Estimated by a model fitted to DFT

Compound	Symmetry	Case	Theory	Remark	Result
SiC	F-43m	interstitial P diffusion, 3C, charge +3	ML-predicted r2SCAN	-	migration barrier 2.47 eV
wurtzite AlN	-	nearest-neighbor pair of tin on the aluminum site and potassium in place of one aluminum atom	estimated HSE06	-	association energy for K_Al(+1) + Sn_Al(+1) → K_Al–Sn_Al(+2) -0.07 eV
α-quartz SiO2	-	single Se atom replacing O as a nearest neighbour of an extra Cu atom between lattice sites	surrogate HSE06	shallow levels aren't counted	transition level above valence band (+1/-1) 5.68 eV
hexagonal BN	-	first-neighbour pair formed by the Sr-on-B substitution and the Co interstitial	surrogate HSE06	-	binding energy associated with Sr_B(+1) + Co_i(+2) → Sr_B–Co_i(+3) 0.34 eV
wurtzite GaN	P63mc	Ca on Ga's site next to Ge on Ga's site	ML-predicted HSE06	shallow levels aren't counted	transition level above valence band (+1/0) 0.18 eV
SiGe, ordered as zinc blende (the real alloy is random)	-	Lu_Ge-Na_i complex	ML-estimated HSE06	-	pair binding energy (Lu_Ge(-1) + Na_i(+1) → Lu_Ge–Na_i(0)) 0.6 eV
zinc-blende GaAs	F-43m	one Sn atom in place of a host Ga atom adjacent to the Li interstitial	estimated HSE06	-	binding energy (positive if they attract) (between neutral defects) -0.05 eV
zinc-blende ZnS	-	Ti on Zn moving with a neighbouring V_Zn in charge state -2	estimated HSE06	-	migration barrier 1.63 eV